Predictions of a model fitted to DFT for real and hypothetical materials (not calculations):

Task: estimate the ML-DFT (r2SCAN) result for Y2HfSn2 (P4/mbm, no. 127).
Answer: universal elastic anisotropy index 0.38

Q: What does ML-DFT (r2SCAN) give for Ca6CuN (C2/m, no. 12)?
A: The optical absorption per unit volume of a small spherical particle in water between 400 and 700 nm is 53.2 μm²/μm³.